* YGeO3 (space group C2221), oxygen self-interstitial (O_i): ML-hybrid DFT (HSE06) (remark: further charges may be stable) transition level above valence band (0/-1) 1.9 eV
* Bi2S6O21 (space group P-1), magnesium dopant on a bismuth site (Mg_Bi): ML-hybrid DFT (HSE06) (remark: further charges may be stable) transition level above valence band (0/-1) 0.8 eV
* Ag2Ga2SeS3 (space group C2), magnesium dopant on a gallium site (Mg_Ga): ML-hybrid DFT (HSE06) (remark: further charges may be stable) transition level above valence band (0/-1) 0.0 eV
* RbTl2GeS3 (space group C2/m), rubidium monovacancy (V_Rb): ML-r2SCAN+rVV10 with HSE06 band edges (remark: further charges may be stable) transition level above valence band (0/-1) 0.3 eV
* Rb(NH3)2I (space group C2/c), nitrogen monovacancy (V_N): ML-hybrid DFT (HSE06) (remark: further charges may be stable) transition level above valence band (0/-1) 3.1 eV
* Al4SiB2SbP7 (space group C2/c), phosphorus self-interstitial (P_i): ML-hybrid DFT (HSE06) (remark: further charges may be stable) transition level above valence band (0/-1) 0.7 eV
* Zn4GeS5 (space group I-4m2), sulfur monovacancy (V_S): ML-hybrid DFT (HSE06) (remark: further charges may be stable) transition level above valence band (0/-1) 1.6 eV
* InTiGePSe6 (space group R3), germanium monovacancy (V_Ge): ML-r2SCAN with HSE06 band edges (remark: further charges may be stable) transition level above valence band (0/-1) 0.4 eV